Ca2CoTeO6 (space group C2/m) (temp. 300 K) was studied in ML-r²SCAN, where its κL (isotopically pure) equals 5 W/(m K).
Within ML-r²SCAN, Mg2TiO4 (space group Fd-3m) (at 300 K) is found to have a κL (isotopically pure) of 29 W/(m K).
Mg2CaTeO6 (space group Fm-3m) was studied in ML-r²SCAN, where its κL (avg., isotopically pure, 300 K, r2SCAN-BTE) equals 6 W/(m K).
Within ML-r²SCAN+U, CoLaTeO6 (space group P312) (temp. 300 K) is found to have a κL (isotopically pure) of 9 W/(m K).
hexagonal SrAl2O4 (space group P6_3) was studied in ML-r²SCAN, where its κL (avg., isotopically pure, 300 K, r2SCAN-BTE) equals 1.6 W/(m K).
Within ML-r²SCAN, NaBiTe2 (space group Fd-3m) is found to have a κL (avg., isotopically pure, 300 K, r2SCAN-BTE) of 1.0 W/(m K).
CaGeSeO6 (space group P-6c2) (temperature: 300) was studied in ML-r²SCAN, where its κL (avg., isotopically pure, 300 K, r2SCAN-BTE) equals 16 W/(m K).
Within ML-r²SCAN+U, V9Bi2Pd2O19 (space group Fd-3m) (temp. 300 K) is found to have a κL (isotopically pure) of 3 W/(m K).
GaCl2F2 (space group Pc) (at 300 K) was studied in ML-r²SCAN+U+rVV10, where its κL (isotopically pure) equals 1.3 W/(m K).
Ti3W2O12 (space group Pbcn) (temp. 300 K) was studied in ML-r²SCAN, where its κL (isotopically pure) equals 2.0 W/(m K).
C16H10N4 (space group C2) (at 300 K) was studied in ML-r²SCAN, where its κL (isotopically pure) equals 2.2 W/(m K).
Ga2TeS2 (space group I41md) was studied in ML-r²SCAN+rVV10, where its κL (avg., isotopically pure, 300 K, r2SCAN-BTE) equals 5 W/(m K).
Ba2Sr2NiO5 (space group P-1) (at 300 K) was studied in ML-r²SCAN, where its κL (isotopically pure) equals 2.3 W/(m K).
Within ML-r²SCAN+rVV10, Mg6Ga2Te5Se4 (space group C2/m) is found to have a κL (avg., isotopically pure, 300 K, r2SCAN-BTE) of 1.8 W/(m K).
Within ML-r²SCAN+rVV10, K2NaAl3Sn15 (space group P1) (temperature: 300) is found to have a κL (avg., isotopically pure, 300 K, r2SCAN-BTE) of 0.6 W/(m K).
SiGeS4 (space group C2/m) (temp. 300 K) was studied in ML-r²SCAN+rVV10, where its κL (isotopically pure) equals 9 W/(m K).
Within ML-r²SCAN, In4GaN5 (space group I-4) (temperature: 300) is found to have a κL (avg., isotopically pure, 300 K, r2SCAN-BTE) of 61 W/(m K).
Within ML-r²SCAN, Cu3(TaO4)2 (space group I4_1/a) (temp. 300 K) is found to have a κL (isotopically pure) of 6 W/(m K).
Within ML-r²SCAN, BeCdSeS (space group C2) is found to have a κL (avg., isotopically pure, 300 K, r2SCAN-BTE) of 7 W/(m K).
Ni6ZrO8 (space group Fm-3m) was studied in ML-r²SCAN, where its κL (avg., isotopically pure, 300 K, r2SCAN-BTE) equals 9 W/(m K).
La2BiAl3O9 (space group P-3c1) (temp. 300 K) was studied in ML-r²SCAN, where its κL (isotopically pure) equals 4 W/(m K).
Al4ZnCd3Te10 (space group Cmm2) was studied in ML-r²SCAN, where its κL (avg., isotopically pure, 300 K, r2SCAN-BTE) equals 2.6 W/(m K).
TlSr12Cu11Sc12Se36 (space group Imm2) was studied in ML-r²SCAN, where its κL (avg., isotopically pure, 300 K, r2SCAN-BTE) equals 1.0 W/(m K).
La3Al5SnO14 (space group P321) was studied in ML-r²SCAN, where its κL (avg., isotopically pure, 300 K, r2SCAN-BTE) equals 2.1 W/(m K).